ML estimates for possibly hypothetical materials (not first-principles results).

ML-r²SCAN run on tetragonal Pt9MnGe2 [P4/mmm, #123] finished: formation energy per atom = -0.34 eV/atom
ML-HSE06 + SOC run on In0.375Al0.4375Ga0.1875As/In0.75Al0.25As0.5P0.5 heterostructure (substrate: In0.4375Al0.5625As(001)) (remark: this method failed a lab check) finished: barrier height for holes going from the first layer to the second layer = 0.10 eV
an ML model of a learned potential run on a-La24.4Si9.2Al4.6O61.8 finished: mass density (ρ) = 5.16 g/cm³
ML-r²SCAN+rVV10 run on amorphous tantalum-indium-tellurium (28 at.% Ta, 15 at.% In and 57 at.% Te) (remark: a learned potential made the glass) finished: mass density (ρ) = 7.64 g/cm³
ML-r²SCAN run on orthorhombic TaInBe2N4 [Pmn2_1, #31] finished: optical dielectric constant = 5.98
ML-RPBE run on (10-1)-oriented monoclinic Zr5O6 surface [C2/m, #12] finished: RPBE adsorption energy of CH3 = 0.39 eV
ML-r²SCAN run on olivine-type InLiSiO4 (remark: without LO-TO splitting) finished: highest phonon wavenumber at q = 0 (without LO–TO splitting) = 1023 cm^-1
an ML model of a learned potential run on amorphous Sr53Si40Ti7 oxide finished: mass density (ρ) = 3.72 g/cm³
ML-r²SCAN+rVV10 run on (130)-oriented orthorhombic Pb3KSe4 surface [Cmmm, #65] finished: surface energy γ = 0.34 J/m²
ML-RPBE run on (010)-oriented orthorhombic Cs2TiO6 surface [Pmmm, #47] finished: O adsorption energy (RPBE) = 2.58 eV
ML-r²SCAN with HSE06 band edges run on Er5Ga3 on diamond(001) (remark: this method failed a lab check; 4f levels left out) finished: Φ_Bn = 4.25 eV
ML-HSE06 run on amorphous germanium-arsenic-selenium (10 at.% Ge, 26 at.% As and 64 at.% Se) (remark: a learned potential made the glass) finished: predicted energy gap excluding band tails = 2.31 eV